## Hf3GeO8 (space group I-42m, No. 121), substitutional vanadium impurity at the Hf site, in the growth regime where the defect forms most readily
ML-r2SCAN with HSE06 band edges results
remark: further charges may be stable
defect formation energy at mid-gap: 0.77 eV

## Sn3GeSe4 (space group Pm, No. 6), substitutional Sb impurity at the Se site (SbSe), in the growth regime where the defect forms most readily
ML-r2SCAN+rVV10 with HSE06 band edges results
remark: further charges may be stable
defect formation energy at mid-gap: 0.67 eV

## Ca3B2N4 (space group Pnnm, No. 58), H interstitial defect (H_{i}), in the growth regime where the defect forms most readily
ML-r2SCAN with HSE06 band edges results
remark: further charges may be stable
defect formation energy at mid-gap: 0.93 eV

## Al2MoO6 (space group P42/mnm, No. 136), substitutional N impurity at the O site (NO), in the growth regime where the defect forms most readily
ML-r2SCAN with HSE06 band edges results
remark: further charges may be stable
defect formation energy at mid-gap: 3.56 eV

## MgGe2F6 (space group P-1, No. 2), substitutional Y impurity at the Ge site (YGe), in the growth regime where the defect forms most readily
ML-r2SCAN+rVV10 with HSE06 band edges results
remark: further charges may be stable
defect formation energy at mid-gap: 1.99 eV

## stephanite (Ag5SbS4), Al interstitial defect (Al_{i}), in the growth regime where the defect forms most readily
ML-r2SCAN with HSE06 band edges results
remark: further charges may be stable
defect formation energy at mid-gap: 2.54 eV

## Bi(TeO3)Cl (space group Pnma, No. 62), vacant Bi site (VBi), in the growth regime where the defect forms most readily
ML-r2SCAN with HSE06 band edges results
remark: further charges may be stable
defect formation energy at mid-gap: 2.16 eV

## zirconium oxide (ZrO2) (space group P42/mnm, No. 136), H interstitial defect (H_{i}), in the growth regime where the defect forms most readily
ML-r2SCAN with HSE06 band edges results
remark: further charges may be stable
defect formation energy at mid-gap: 0.60 eV

## Cu2HgGeTeS3 (space group Cm, No. 8), substitutional Ni impurity at the Cu site (NiCu)
an ML model of the study of a defect (r2SCAN, against HSE06's band edges) results
remark: further charges may be stable
mid-gap defect formation energy in the most favourable chemical-potential limit: 0.55 eV

## Cu2BeZrS4 (space group I-42m), Cu on Be's site, in the growth that favours it most
ML-r2SCAN with HSE06 band edges results
remark: further charges may be stable
defect formation energy at mid-gap: -0.20 eV

## Cu2HgSiTe4 (space group I-42m), Na on Hg's site, in the growth that favours it most
ML-r2SCAN+rVV10 with HSE06 band edges results
remark: further charges may be stable
defect formation energy at mid-gap: 0.47 eV

## CdGa4P4Se (space group R3m, No. 160), vacant Cd site (VCd), in the growth regime where the defect forms most readily
ML-r2SCAN+rVV10 with HSE06 band edges results
remark: further charges may be stable
defect formation energy at mid-gap: 0.49 eV

## copper(I) gallium oxide (CuGaO2) (space group R-3m, No. 166), substitutional Mg impurity at the Cu site (MgCu), in the growth regime where the defect forms most readily
ML-r2SCAN with HSE06 band edges results
remark: further charges may be stable
defect formation energy at mid-gap: 2.52 eV

## Sr2MgGe2O7 (space group P-421m, No. 113), substitutional Sb impurity at the Ge site (SbGe), in the growth regime where the defect forms most readily
ML-r2SCAN with HSE06 band edges results
remark: further charges may be stable
defect formation energy at mid-gap: 0.91 eV

## Cu2MgSiSe3S (space group Cm, No. 8), substitutional As impurity at the Se site (AsSe)
an ML model of the study of a defect (r2SCAN, against HSE06's band edges, with one trapped carrier's self-interaction removed) results
remark: further charges may be stable
mid-gap defect formation energy in the most favourable chemical-potential limit: 0.85 eV

## InGa7As8 (space group F-43m, No. 216), Zn interstitial defect (Zn_{i})
an ML model of the study of a defect (r2SCAN, against HSE06's band edges) results
remark: further charges may be stable
mid-gap defect formation energy in the most favourable chemical-potential limit: 1.90 eV

## indium orthoborate (InBO3) (space group R-3c, No. 167), substitutional Cl impurity at the O site (ClO), in the growth regime where the defect forms most readily
ML-r2SCAN with HSE06 band edges results
remark: further charges may be stable
defect formation energy at mid-gap: 1.94 eV

## TiNb3O6 (space group R-3), S on O's site, in the growth that favours it most
ML-r2SCAN with HSE06 band edges results
remark: further charges may be stable
defect formation energy at mid-gap: 1.46 eV

## Ba3SnO (space group Pm-3m, No. 221), substitutional Sb impurity at the O site (SbO), in the growth regime where the defect forms most readily
ML-r2SCAN with HSE06 band edges results
remark: further charges may be stable
defect formation energy at mid-gap: 3.37 eV

## NaLi2Mg2SbO6 (space group C2/m, No. 12), Li self-interstitial (Li_{i}), in the growth regime where the defect forms most readily
ML-r2SCAN with HSE06 band edges results
remark: further charges may be stable
defect formation energy at mid-gap: 0.84 eV

## MgCa4O5 (space group C2/m, No. 12), substitutional N impurity at the O site (NO), in the growth regime where the defect forms most readily
ML-r2SCAN with HSE06 band edges results
remark: further charges may be stable
defect formation energy at mid-gap: 1.02 eV

## Nb2S9 (space group P-1, No. 2), substitutional N impurity at the S site (NS), in the growth regime where the defect forms most readily
ML-r2SCAN+rVV10 with HSE06 band edges results
remark: further charges may be stable
defect formation energy at mid-gap: 2.33 eV

## FrNdHgPoTe2 (space group Cmcm, No. 63), vacant Hg site (VHg), in the growth regime where the defect forms most readily
ML-r2SCAN+rVV10 with HSE06 band edges results
remark: further charges may be stable
defect formation energy at mid-gap: 0.82 eV

## MgHg2Te3 (space group Cc, No. 9), F interstitial defect (F_{i})
an ML model of the study of a defect (r2SCAN+rVV10, against HSE06's band edges) results
remark: further charges may be stable
mid-gap defect formation energy in the most favourable chemical-potential limit: 1.38 eV

## Sr6ZrO8 (space group Fm-3m, No. 225), substitutional Li impurity at the Sr site (LiSr)
an ML model of the study of a defect (r2SCAN, against HSE06's band edges, with one trapped carrier's self-interaction removed) results
remark: further charges may be stable
mid-gap defect formation energy in the most favourable chemical-potential limit: 0.25 eV

## CaZr2TeO8 (space group Cmmm, No. 65), B interstitial defect (B_{i}), in the growth regime where the defect forms most readily
ML-r2SCAN with HSE06 band edges results
remark: further charges may be stable
defect formation energy at mid-gap: 1.54 eV

## neodymium oxide bromide (NdOBr) (space group P4/nmm, No. 129), vacant O site (VO), in the growth regime where the defect forms most readily
ML-r2SCAN+rVV10 with HSE06 band edges results
remark: further charges may be stable
defect formation energy at mid-gap: -1.00 eV

## chalcopyrite BeGeAs2, Ag interstitial defect (Ag_{i})
an ML model of the study of a defect (r2SCAN, against HSE06's band edges) results
remark: further charges may be stable
mid-gap defect formation energy in the most favourable chemical-potential limit: 2.69 eV

## indium(III) phosphide (InP) (space group F-43m, No. 216), substitutional Ba impurity at the In site (BaIn)
an ML model of the study of a defect (r2SCAN+rVV10, against HSE06's band edges) results
remark: further charges may be stable
mid-gap defect formation energy in the most favourable chemical-potential limit: 2.89 eV

## Ba(OH)F (space group Pnma, No. 62), vacant F site (VF), in the growth regime where the defect forms most readily
ML-r2SCAN+rVV10 with HSE06 band edges results
remark: further charges may be stable
defect formation energy at mid-gap: -0.08 eV

## Y3CuSiS7 (space group P-1, No. 2), substitutional Cl impurity at the S site (ClS), in the growth regime where the defect forms most readily
ML-r2SCAN with HSE06 band edges results
remark: further charges may be stable
defect formation energy at mid-gap: 0.67 eV